- SrLu2Ti4Pb4O20 in Pmm2: ML-r²SCAN ε(0) 58.7
- MnPdPO6 in C2/c: ML-r²SCAN+U hole effective mass 2.55 m_e
- Sn0.03125Ge0.96875–GaP0.375As0.625 heterointerface, pseudomorphic on GaAs0.3125P0.6875(001): ML-HSE06+SOC (remark: this method failed a lab check) valence band offset of Ge0.96875Sn0.03125 with respect to GaAs0.625P0.375 0.91 eV
- La4TiSbPd8Rh in C2/m: ML-PBEsol+SOC room-temperature resistivity 70 μΩ cm
- As23Ge7Te60Se10 glass: ML-HSE06 (remark: a learned potential made the glass) estimated electronic gap not counting tail states 1.39 eV
- V2Ga5 on H-terminated diamond(111): ML-r²SCAN with HSE06 band edges (remark: this method failed a lab check) n-type Schottky barrier height 4.82 eV
- Ga7AlO12 in P-1: ML-r²SCAN hole effective mass 4.3 m_e
- 66HfO2–21ZrO2–13SiO2 glass (mol%): ML-r²SCAN+rVV10 (remark: a learned potential made the glass) ρ 7.73 g/cm^3
- RaMoO4(10-12) surface in P3_121: ML-r²SCAN ionization potential 6.88 eV
- 40.7Sc2O3–28.3Bi2O3–23SiO2–8La2O3 glass (mol%): ML-r²SCAN+rVV10 (remark: a learned potential made the glass) Young's modulus E 81 GPa
- LiFeAsO4 in Pnma, K on Fe's site: ML-r²SCAN+rVV10 with HSE06 band edges (remark: further charges may be stable) acceptor level (0/−) above Ev 1.70 eV
- BaSrAlH7 in Pmn2_1: ML-r²SCAN high-frequency dielectric constant 3.97
- Ba2InSbO6 in Fm-3m, Te(Ba), under the most favorable growth conditions for the defect: ML-r²SCAN with HSE06 band edges (remark: further charges may be stable) energy of defect formation with the Fermi level at the gap centre 1.04 eV
- 56.4SiO2–33.1TiO2–10.5Li2O glass (mol%): ML-r²SCAN (remark: a learned potential made the glass) static dielectric constant ε0 8.3
- MgZn2Se3 in Imm2: ML-r²SCAN+rVV10 shear modulus G 24.1 GPa
- Na(110) on Ta2O5(111) (B-type pentoxide structure): ML-r²SCAN+rVV10 with HSE06 band edges n-type Schottky barrier height 0.37 eV